Learned estimates of DFT results (not first-principles results)

Calculations on magnesium in copper at 600 K with ML-r²SCAN yield a Gibbs free energy of grain boundary segregation of -0.5 eV. With ML-r²SCAN, we obtain for cadmium in tantalum at 600 K a Gibbs free energy of grain boundary segregation of -0.4 eV.